Provenance: each value below was estimated by a machine-learned model emulating the named method, and none was calculated or measured. Some random noise has been added.

The relaxed separation work (lower of the values for leaving the impurity on the film or on the substrate) that estimated r2SCAN assigns to an interface holding a sheet density of 9.6e14 F atoms per cm² between Tl(0001) and polar orthorhombic hafnia-type HfO2(210) (remark: not checked against measurements) is 1.43 J/m2.
The short answer is that the estimated HSE06 pair binding energy for a defect pair in zinc-blende ZnS with a single F interstitial next to one Pd atom in an interstitial position (remark: all defects neutral) is 2.5 eV.
The value we adopt for the estimated r2SCAN segregation energy per dopant atom of a single N interstitial at the interface of Sn on Si(111) (remark: an idealized interface) is -0.67 eV.
Estimated HSE06 puts the incremental binding energy (separate cluster and interstitial minus the combined complex, all neutral) for Cr at an interstitial site added to a vacancy whose nearest neighbours include four Ga in Si at about 2.0 eV.
For reference, the estimated HSE06 binding energy (neutral pair relative to its separate neutral parts, positive if bound) for one Ni atom in an interstitial position and one Cr atom in place of a host Si atom in adjacent positions in the SiGe, ordered as zinc blende (the real alloy is random) lattice is 1.45 eV.
